Calculated results with some random noise added

When Au migration by the interstitial mechanism in WS2 in P63/mmc (bulk 2H, charge +1) is calculated with approximate HSE06 (remark: r2SCAN's barrier changed by -0.10 eV from the smaller supercell to the larger, so it may not be converged in the cell's size), the energy barrier for migration within the (0 0 1) plane is 0.79 eV. When a Cd–Ca defect pair (CdGa–CaGa) in hexagonal GaN is calculated with approximate HSE06, the complex binding energy (Ca_Ga⁺ + Cd_Ga⁰ ⇌ (Ca_Ga–Cd_Ga)⁺, positive means attraction) is 0.63 eV. When Zr interstitial migration in θ-Al₂O₃ (4+ charge state) is calculated with approximate r²SCAN (remark: r2SCAN's barrier changed by +0.51 eV from the smaller supercell to the larger, so it may not be converged in the cell's size; In r2SCAN a form with the displaced host atom further from the guest, or the host further rearranged, lies up to 0.3 eV below the lowest compact form), the migration energy barrier along the [0 1 0] direction is 1.69 eV. When a F–C defect pair (FC–CSi) in 4H-SiC is calculated with approximate HSE06, the complex binding energy (EF = Ev + Eg/2, positive means attraction) is 1.68 eV. We ran approximate HSE06 on a C–C defect pair (CB–CB) in hexagonal BN and found that its (2+/+) CTL below the CBM is 3.14 eV. When a N–Ga defect pair (NO–GaHf) in ordered Hf₀.₅Zr₀.₅O₂ in Pc (ordered alloy structure) is calculated with approximate HSE06 (remark: Ga_Hf–N_O(+4) has rearranged away from the named sites; the host may rearrange around N_O(+5); N_O(+5) may not be converged), the complex binding energy (Ga_Hf⁻ + N_O⁵⁺ ⇌ (Ga_Hf–N_O)⁴⁺, positive means attraction) is 2.74 eV. When a Cu–Sn defect pair (Cuᵢ–Sn_Hf) in monoclinic HfO₂ is calculated with approximate HSE06 (remark: some electrons of Sn_Hf–Cu_i(-3) may be the host's own; the host may rearrange around Sn_Hf–Cu_i(-3)), the (-/3-) CTL above the VBM is 5.79 eV. When Au interstitial migration in zircon-type ZrSiO₄ (1+ charge state) is calculated with approximate r²SCAN, the migration energy barrier along the [0 0 1] direction is 0.37 eV. When a Si–Hf defect pair (SiLa–HfLa) in hexagonal La₂O₃ is calculated with approximate HSE06 (remark: the host may rearrange around Hf_La–Si_La(0)), the complex binding energy (Hf_La⁺ + Si_La⁻ ⇌ (Hf_La–Si_La)⁰, positive means attraction) is 0.76 eV. We ran approximate HSE06 on a Li–Ge defect pair (LiAl–GeAl) in wurtzite AlN and found that its (0/-) CTL above the VBM is 0.77 eV. When La interstitial migration in bixbyite Y₂O₃ (3+ charge state) is calculated with approximate r²SCAN, the three-dimensional migration energy is 2.08 eV. We ran approximate HSE06 on O on P's site next to P on In's site in zinc-blende InP in F-43m and found that its complex binding energy (EF = Ev + Eg/2, positive means attraction) is 0.9 eV. When Pd migration by the vacancy mechanism in ZrN in Fm-3m (rock-salt, on Zr's site, paired with a vacancy of Zr) is calculated with approximate r²SCAN, the three-dimensional migration energy is 2.6 eV. When an O–H defect pair (Oᵢ–Hᵢ) in ZnGaInO₄ in P2/m (ordered alloy structure) is calculated with approximate HSE06, the (2+/+) CTL above the VBM is 0.6 eV. We ran approximate HSE06 on Sn on C's site next to interstitial H in C in Fd-3m and found that its complex binding energy (Sn_C⁰ + Hᵢ⁺ ⇌ (Sn_C–Hᵢ)⁺, positive means attraction) is 1.49 eV. When an In–Ge defect pair (InGa–GeGa) in beta-Ga₂O₃ in C2/m is calculated with approximate HSE06, the complex binding energy (EF = Ev + Eg/2, positive means attraction) is -0.21 eV. We ran approximate HSE06 on a Zn–Sb defect pair (ZnSn–SbSn) in rutile SnO₂ and found that its complex binding energy (Sb_Sn⁺ + Zn_Sn²⁻ ⇌ (Sb_Sn–Zn_Sn)⁻, positive means attraction) is 0.98 eV. When a vacancy–La defect pair (VO–LaZr) in monoclinic ZrO₂ is calculated with approximate HSE06, the (2+/+) CTL above the VBM is 0.25 eV. When a F–S defect pair (Fᵢ–S_Si) in diamond cubic Si is calculated with approximate HSE06, the complex binding energy (neutral defects, positive means attraction) is 1.93 eV. When a K–C defect pair (Kᵢ–C_O) in alpha-quartz SiO₂ in P3₂21 is calculated with approximate HSE06, the complex binding energy (C_O⁻ + Kᵢ⁺ ⇌ (C_O–Kᵢ)⁰, positive means attraction) is 1.79 eV. When a Li–Ga defect pair (Liᵢ–Ga_As) in cubic GaAs is calculated with approximate HSE06, the complex binding energy (n-type limit, EF = Ec, positive means attraction) is 0.53 eV. We ran approximate r²SCAN on Br migration by the interstitial mechanism in YF3 in Pnma (orthorhombic, charge +1) and found that its migration energy barrier along the [0 1 0] direction is 1 eV. When Al interstitial migration in diamond-cubic Ge (1+ charge state) is calculated with approximate HSE06, the three-dimensional migration energy is 1.38 eV. We ran approximate HSE06 on a vacancy–Ag defect pair (VZn–AgZn) in wurtzite ZnO and found that its complex binding energy (Ag_Zn⁰ + Vac_Zn²⁻ ⇌ (Ag_Zn–Vac_Zn)²⁻, positive means attraction) is 1.01 eV.